Surrogate-model predictions (not simulated directly)

crystalline HfTaCu₂/a-Al₂O₃ by ML-DFT-r2SCAN (remark: a learned potential made the glass) => work of separation with slabs frozen at the interface geometry 2.93 J/m^2
a-Bi₀.₅₅Nb₀.₄₅O₁.₉₅ by ML-r2SCAN+rVV10 (remark: a learned potential made the glass) => density 6.77 g/cm3
MgNb₄O₁₁ (P6₃22) by ML-DFT-r2SCAN => static relative permittivity 99
Fm-3m TmN(100) on P4/nmm Bi2OS2(001) by ML-r2SCAN+rVV10 (remark: this method failed a lab check) => interfacial work of separation 0.71 J/m^2
C₇Ga₃O₆Tl₅ (P1̄) by ML-r2SCAN+rVV10 => hole eff. mass 1.41 m₀
MgZnN2 (P21/c) by ML-DFT-r2SCAN => modulus of rigidity 62 GPa
Al₇ScSe₄₈Ta₁₆ (Fmmm) by ML-DFT-r2SCAN => modulus of rigidity 20.3 GPa
Hf₅Si₃ contact on β-Ga₂O₃(2̄01) by ML-r2SCAN with HSE06 band edges (remark: this method failed a lab check) => Ec − EF at the interface -0.24 eV
AgTa0.25Sb0.75O3/CaSnO3 on BiAl0.25Sc0.75O3(001) by an ML model of a dielectric-dependent hybrid + spin-orbit coupling (remark: this method failed a lab check) => conduction band offset of the second layer with respect to the first layer 1.58 eV
GdRe₄Si₂ (Pnnm) by ML-DFT-r2SCAN => bulk modulus 229 GPa
Fm-3m BaO(100) on F-43m ZnTe(110) by ML-r2SCAN+rVV10 with HSE06 band edges => valence band offset of the film with respect to the substrate -0.48 eV
MgZn3Br2N2 (R-3), (10-14) surface, from the bulk band edges by ML-DFT-HSE06 => VBM depth below vacuum 6.24 eV